Machine-learning estimates, not calculations

We ran ML-estimated r²SCAN+rVV10 on NiSb2(010)/LiO(10-12) (remark: this method failed a lab check: work of separation) and found that its work of separation is 0.91 J m⁻². We ran ML-estimated r²SCAN+rVV10 on Yb(100)/TaSi2(10-11) and found that its work of separation is 2.36 J m⁻². We ran ML-estimated r²SCAN+rVV10 on P63/m Nb3Te4(10-10) on Fm-3m Au(110) and found that its work of separation is 1.49 J m⁻². When cubic ZnS(110)/ZnPdF6(0001) is calculated with ML-estimated r²SCAN+rVV10, the work of separation is 0.5 J m⁻². We ran ML-estimated r²SCAN+rVV10 on VB(010)/LaRh(111) and found that its work of separation is 3.65 J m⁻². We ran ML-estimated r²SCAN+rVV10 on Sr2Sn(001)/ZnGeAs2(110) and found that its work of separation is 1.26 J m⁻². When Cu6Sn5(001)/InN(10-10) is calculated with ML-estimated r²SCAN+rVV10 (remark: this method failed a lab check: work of separation), the work of separation is 2.08 J m⁻². When Cmce Ga(100) on Pnma BaSi2O5(100) is calculated with ML-estimated r²SCAN+rVV10 (remark: this method failed a lab check: work of separation), the work of separation is 0.46 J m⁻². We ran ML-estimated r²SCAN+rVV10 on R-3c CaCO3(10-14) on Fm-3m MgO(100) and found that its work of separation is 0.66 J m⁻². We ran ML-estimated r²SCAN+rVV10 on Au(110)/ZrRu(110) and found that its work of separation is 3.36 J m⁻². When P63/mmc C(0001) on P-4m2 InGaAs2(100) [zincblende (110)] is calculated with ML-estimated r²SCAN+rVV10 (remark: this method failed a lab check: work of separation), the work of separation is 0.27 J m⁻². When ScPt(110)/Rb2P3(001) is calculated with ML-estimated r²SCAN+rVV10 (remark: this method failed a lab check: work of separation), the work of separation is 0.41 J m⁻².